Machine-learning estimates (not first-principles results)

- BaSr3Ru2Tc2O12 (P4/mmm): ML-DFT-r2SCAN G 93 GPa
- trigonal Bi3VSe2 (P-3m1, no. 164): ML-DFT-r2SCAN E_form -0.33 eV per atom